Machine-learning estimates for materials that may not exist (not first-principles results).

Within ML-r²SCAN+rVV10, KBr(110) on top of K<sub>2</sub>SO<sub>4</sub>(010) (remark: this method failed a lab check) is found to have a work of separation of 0.39 J/m².
Within ML-r²SCAN+rVV10, LaRh(010) on top of Sc<sub>2</sub>O<sub>2</sub>S(0001) (remark: this method failed a lab check) is found to have a work of separation of 0.85 J/m².
CuAlSe<sub>2</sub>(110) on top of Cu<sub>2</sub>O(110) was studied in ML-r²SCAN+rVV10 (remark: this method failed a lab check), where its work of separation equals 1.13 J/m².
Within ML-r²SCAN+rVV10, hexagonal NbN(10-10) on top of K<sub>2</sub>O(110), coincidence cell 3 (remark: this method failed a lab check) is found to have a work of separation of 1.14 J/m².
Within ML-r²SCAN+rVV10, LaRh<sub>2</sub>(110) on top of Ba<sub>3</sub>As<sub>14</sub>(010) (remark: this method failed a lab check) is found to have a work of separation of 2.52 J/m².
Within ML-r²SCAN+rVV10, Ti<sub>3</sub>Al(0001) on top of TiC(100) (remark: this method failed a lab check) is found to have a work of separation of 3.88 J/m².
hexagonal NbN(10-10) on top of RbDyS<sub>2</sub>(0001) was studied in ML-r²SCAN+rVV10 (remark: this method failed a lab check), where its work of separation equals 0.41 J/m².
Within ML-r²SCAN+rVV10, rhombohedral MoS<sub>2</sub>(0001) on top of RbLaO<sub>2</sub>(10-14) (remark: this method failed a lab check) is found to have a work of separation of 0.39 J/m².
Within ML-r²SCAN+rVV10, Ca(100) on top of Te<sub>2</sub>SO<sub>7</sub>(010) (remark: this method failed a lab check) is found to have a work of separation of 3.86 J/m².
SiC(110) [F-43m] on top of SiSe<sub>2</sub>(010) was studied in ML-r²SCAN+rVV10 (remark: this method failed a lab check), where its work of separation equals 0.41 J/m².
ThGe(100) on top of CdSnO<sub>3</sub>(110) [Pm-3m] was studied in ML-r²SCAN+rVV10 (remark: this method failed a lab check), where its work of separation equals 2.35 J/m².
cubic C(110) on top of SnSe(100) [Pnma] was studied in ML-r²SCAN+rVV10 (remark: this method failed a lab check), where its work of separation equals 1.37 J/m².